We used a machine-learned model to estimate what the named method would give for every value below; these are not calculations or measurements. Some random noise has been added.

In surrogate HSE, the association energy (neutral defects, positive means attraction) associated with interstitial H next to interstitial Pd in zinc-blende SiGe (F-43m, an ordered alloy) is 1.2 eV.
In this work, the binding energy (positive if they attract) (between neutral defects) for vanadium on Ge's site next to interstitial Zn in zinc-blende SiGe (F-43m, an ordered alloy) at the surrogate HSE level is about 1.8 eV.
Within the surrogate HSE approximation, the binding energy of the complex (neutral defects, positive if bound) for Zn on Si's site next to interstitial Al in diamond cubic Si (Fd-3m) takes the value 2.5 eV.
The surrogate HSE result for the interstitial trapping energy (energy before capture minus energy after, neutral charge states throughout) of Ti at an interstitial site bound to a dopant-vacancy complex of composition MgV in diamond cubic silicon (Fd-3m) is 2.76 eV.
Estimated binding energy (positive if they attract) (between neutral defects) for P$_{\mathrm{Si}}$–S$_{\mathrm{i}}$ in diamond cubic Si (surrogate HSE): 0.9 eV.
Turning to interstitial Co next to interstitial Hf in diamond cubic Si (Fd-3m), the surrogate HSE binding energy (positive if they attract) (between neutral defects) amounts to 1.4 eV.
What does surrogate HSE give for the complex binding energy for neutral defects (energy released on pairing) of the Cr_Ge-Sc_Ge associate in zinc blende Si0.5Ge0.5 (chemically ordered alloy)? 0.88 eV.
Within surrogate HSE, the E_bind (neutral pair from neutral constituents, energy cost of separating the pair) for Br on Ge's site next to interstitial Cr in zinc-blende SiGe (F-43m, an ordered alloy) comes to about 1.8 eV.
Note that the surrogate HSE Eb (neutral pair from neutral constituents, positive = bound) for In on Si's site next to interstitial Nb in zinc-blende SiGe (F-43m, an ordered alloy) is about 1.4 eV.
Within the surrogate HSE approximation, the pair binding energy for neutral defects (positive if bound) for Ba on Ge's site next to interstitial Ru in zinc-blende SiGe (F-43m, an ordered alloy) takes the value 3.0 eV.
The predicted E_bind (neutral defects, positive = bound) for the (Al_Ge + In_Ge) complex in diamond-cubic Ge (Fd-3m), using surrogate HSE, is about 0.0 eV.
Modelling the vacancy-centred NAs2V cluster in germanium with surrogate HSE, one finds that the total neutral-cluster binding energy is 4.8 eV.
In the case of the Al_i defect attached to a single Zn3V defect in diamond-cubic Ge (Fd-3m) (remark: all defects neutral), the binding energy of the added interstitial from surrogate HSE is about 3.3 eV.
Within the surrogate HSE approximation, the trap binding energy (last interstitial only, all species neutral, positive if trapped) for diamond cubic Si (Fd-3m) containing the S interstitial attached to a dopant-vacancy complex of composition Sb4V takes the value 0.4 eV.
Evaluating the association energy (neutral defects, > 0 is attractive) for a pair made of As at the Si position and Zr at the Ge position in zinc-blende SiGe (an ordered alloy) with surrogate HSE gives about 1.7 eV.
We report the surrogate HSE binding energy (positive if they attract) (between neutral defects) for the Se_Si–Ga_Si center in Si-I as about 2.0 eV.
Modelling a Si vacancy defect adjacent to a Sb-on-Ge substitution (VSi–SbGe) in zinc-blende Si0.5Ge0.5 (ordered alloy) with surrogate HSE, one finds that the binding energy of the complex (neutral pair from neutral constituents, isolated defects minus complex) is about 1.5 eV.
